Machine-learning estimates, not calculations

## Hf1 O4 Zr1 (Pc), nearest-neighbor V_Zr–Al_Hf pair, compositionally ordered alloy
ML-estimated DFT-HSE06 results
remark: shallow levels aren't counted
E_c − ε(−1/−3): 3.71 eV